sodium gallate (R-3m) by ML-DFT-r2SCAN → average sound velocity 4.55 km s⁻¹
Ge5Sn (Cmmm) by ML-DFT-r2SCAN → average sound velocity 2.97 km s⁻¹
sodium trititanate (P21/m) by ML-DFT-r2SCAN → average sound velocity 4.05 km s⁻¹
O5 Pb2 V2 (Pbam) by ML-r²SCAN+U → average sound velocity 2.53 km s⁻¹
Ag1 In2 Mg8 (I4/mmm) by ML-DFT-r2SCAN → average sound velocity 2.70 km s⁻¹
BaZnIn3 (I4mm) by ML-DFT-r2SCAN → average sound velocity 2.23 km s⁻¹
Mn2 S8 Zr3 (C2/m) by ML-DFT-r2SCAN → average sound velocity 2.96 km s⁻¹
Mg3 S5 Sr2 (Cmcm) by ML-r²SCAN+rVV10 → average sound velocity 3.64 km s⁻¹
N1 Pt1 Ti3 (Cmcm) by ML-DFT-r2SCAN → average sound velocity 3.76 km s⁻¹
Al12 La3 Pt4 (P63/mmc) by ML-DFT-r2SCAN → average sound velocity 3.46 km s⁻¹
Ba1 O6 Si2 Zn1 (C2/c) by ML-DFT-r2SCAN → average sound velocity 3.45 km s⁻¹
Ca1 O3 Zn1 (Pm-3m) by ML-DFT-r2SCAN → average sound velocity 3.86 km s⁻¹